Surrogate-model predictions

| Compound | Method | Remark | Interfacial work of separation [J/m²] |
|---|---|---|---|
| cubic KNiF$_{3}$(100) on a monoclinic NdS$_{2}$(010) substrate | ML-predicted r2SCAN+rVV10 | - | 1.02 |
| hexagonal Ti(0001) on a rhombohedral Al$_{6}$Ge$_{5}$(10$\bar{1}$1) substrate | ML-predicted r2SCAN+rVV10 | this method failed a lab check: work of separation | 3.4 |
| Cu3Au(111) on La2O3(0001) (A-type sesquioxide structure) | ML-predicted r2SCAN+rVV10 | this method failed a lab check: a work of adhesion's change between two substrates | 0.89 |
| K2PtCl6(100) (Fm-3m) on LiOH(001) (P4/nmm) | ML-predicted r2SCAN+rVV10 | - | 0.24 |
| P63/mmc Be(10-10) on F-43m NdPdBi(110) | ML-predicted r2SCAN+rVV10 | this method failed a lab check: work of separation | 2.03 |
| orthorhombic Nb$_{5}$B$_{6}$(010) on a hexagonal Nb$_{2}$GaC(0001) substrate | ML-predicted r2SCAN+rVV10 | - | 4.68 |
| trigonal HfS$_{2}$(0001) on a rhombohedral Tl$_{2}$O(0001) substrate | ML-predicted r2SCAN+rVV10 | - | 0.37 |
| C2/m TaSb2(10-1) on P-31c Ti6O(10-10) | ML-predicted r2SCAN+rVV10 | - | 3.03 |